BaAgV₃O₉ (P2₁2₁2₁), C incorporated on the O sublattice
functional: ML-r²SCAN with HSE06 band edges
remark: further charges may be stable
(-/0) defect level above the top of the valence band: 1.99 eV

germanium disulfide (P4₂/nmc), As incorporated on the S sublattice
functional: ML-r²SCAN+rVV10 with HSE06 band edges
remark: further charges may be stable
(-/0) defect level above the top of the valence band: 1.57 eV

NaBaNdWO₆ (F4̄3m), Te incorporated on the W sublattice
functional: ML-r²SCAN with HSE06 band edges
remark: further charges may be stable; 4f levels left out
(-/0) defect level above the top of the valence band: 3.35 eV

Hf₃SnO₈ (P2), Ta incorporated on the Hf sublattice
functional: ML-r²SCAN with HSE06 band edges
remark: further charges may be stable
(-/0) defect level above the top of the valence band: 4.91 eV